| compound | space group | method | Drude plasma energy (maximum over directions) [eV] |
|---|---|---|---|
| tetragonal InMgU2 | #123 | ML-r2SCAN meta-GGA | 2.94 |
| Zr3Te2 | I4/mmm | ML-r²SCAN+rVV10 | 3.55 |